Neural-network predictions for possibly hypothetical materials (not first-principles results).

Calculations on orthorhombic RbNb4Cl11 [Pmma, No. 51] with ML-r2SCAN+rVV10 yield an elastic shear modulus of 16.5 GPa. Calculations on cubic SrY6Te8 [Fm-3m, No. 225] with ML-r2SCAN+rVV10 yield an elastic shear modulus of 32.3 GPa. Calculations on La6Al2ZnAg2Au [P4/mmm] with ML-r2SCAN yield an elastic shear modulus of 21.2 GPa. With ML-r2SCAN+rVV10, we obtain for CaLa2S4 [I-42d] an elastic shear modulus of 37.8 GPa. With ML-r2SCAN+U, we obtain for monoclinic Al(BF4)2 [C2/c, No. 15] an elastic shear modulus of 7.2 GPa. With ML-r2SCAN, we obtain for cubic V6RhPt [Pm-3, No. 200] an elastic shear modulus of 112 GPa. With ML-r2SCAN+rVV10, we obtain for triclinic Th4In3Sb2Te4As2 [P1, No. 1] an elastic shear modulus of 31.3 GPa. With ML-r2SCAN+rVV10, we obtain for C14H15N5S2 [P-1] an elastic shear modulus of 5.1 GPa. Calculations on tetragonal Cs4K4ScCrS8 [P41212, No. 92] with ML-r2SCAN+rVV10 yield an elastic shear modulus of 9.8 GPa. With ML-r2SCAN, we obtain for TiMn4Pd [C2/m] an elastic shear modulus of 57 GPa. With ML-r2SCAN+rVV10, we obtain for monoclinic RbBi5Te8 [C2/m, No. 12] an elastic shear modulus of 12.2 GPa. Calculations on tetragonal Ag4Th3 [I4/mmm, No. 139] with ML-r2SCAN yield an elastic shear modulus of 29.9 GPa.